Predictions of a model fitted to DFT for materials that may not exist (not calculations)

When the (21-34) surface of RbTlO2 in R-3m (from the bulk band edges) is calculated with ML-DFT (r2SCAN), the IP is 4.2 eV.
When the δ-NbN(100)/monoclinic As2Se3(010) interface is calculated with ML-r²SCAN+rVV10 with HSE06 band edges (remark: this method failed a lab check), the electron barrier height is 1.0 eV.
We ran ML-r²SCAN with hybrid band edges on amorphous TmTaO4 on GaAs (remark: a learned potential made the glass; this method failed a lab check; 4f levels left out) and found that its conduction band offset (barrier for electrons) is 1.7 eV.
When the (131) surface of Tm11S15 in C2/m is calculated with ML-r²SCAN+rVV10, the surface energy per unit area is 0.8 J/m2.